Na on β-Ga2O3(010) | ML-r2SCAN | interface energy per unit area: -0.42 J/m^2
MgAg/Si(111) contact, with Au segregation | ML-r2SCAN | interface energy per unit area: 0.58 J/m^2
Yb/InAlP2(110) contact | ML-r2SCAN | interface energy per unit area: -2.29 J/m^2
Sb/CdS(000-1) contact | ML-r2SCAN | interface energy per unit area: 0.51 J/m^2